# Output of a DFT surrogate

When the interface of KNb0.5Ta0.5O3 with PbTiO3 on a (001) LSAT substrate is calculated with an ML model of a dielectric-dependent hybrid + spin-orbit coupling (remark: this method failed a lab check), the valence-band offset (KTa0.5Nb0.5O3 minus PbTiO3) is -1.34 eV.

We ran an ML model of a dielectric-dependent hybrid + spin-orbit coupling on the interface of Bi0.5Y0.5LuO3 with KNb0.5Ta0.5O3 on a (001) Ba0.5Pb0.5TiO3 substrate (remark: this method failed a lab check) and found that its valence-band offset (Y0.5Bi0.5LuO3 minus KTa0.5Nb0.5O3) is 1.16 eV.

We ran an ML model of a dielectric-dependent hybrid + spin-orbit coupling on the interface of Ca0.5Sr0.5ZrO3 with BaSn0.25Zr0.75O3 on a (001) KTa0.5Nb0.5O3 substrate (remark: this method failed a lab check) and found that its valence-band offset (Sr0.5Ca0.5ZrO3 minus BaZr0.75Sn0.25O3) is -0.03 eV.

We ran an ML model of a dielectric-dependent hybrid + spin-orbit coupling on the interface of β-Al0.75In0.5Ga0.75O3 with β-In2O3 on a (−201) β-Al0.25Ga1.75O3 substrate (remark: this method failed a lab check) and found that its valence-band offset (β-Al0.75In0.5Ga0.75O3 minus β-In2O3) is -0.37 eV.

We ran an ML model of a dielectric-dependent hybrid + spin-orbit coupling on the interface of LaScO3 with KTaO3 on a (001) SrTiO3 substrate (remark: this method failed a lab check) and found that its valence-band offset (LaScO3 minus KTaO3) is 0.28 eV.

We ran an ML model of a dielectric-dependent hybrid + spin-orbit coupling on the interface of KNb0.75Ta0.25O3 with KTaO3 on a (001) KNbO3 substrate (remark: this method failed a lab check) and found that its valence-band offset (KTa0.25Nb0.75O3 minus KTaO3) is 0.16 eV.

When the interface of AgNbO3 with PbSnO3 on a (001) SrSnO3 substrate is calculated with an ML model of a dielectric-dependent hybrid + spin-orbit coupling (remark: this method failed a lab check), the valence-band offset (AgNbO3 minus PbSnO3) is 0.25 eV.

We ran an ML model of a dielectric-dependent hybrid + spin-orbit coupling on the interface of KNbO3 with LaIn0.5Ga0.5O3 on a (001) KTaO3 substrate (remark: this method failed a lab check) and found that its valence-band offset (KNbO3 minus LaGa0.5In0.5O3) is 0.12 eV.